Approximate values from a learned model (not first-principles results).

With ML-r2SCAN+rVV10 with HSE06 band edges, we obtain for HfGeTe4(010) grown on BaSe3(100) a VBM of HfGeTe4 relative to BaSe3 of 1.12 eV.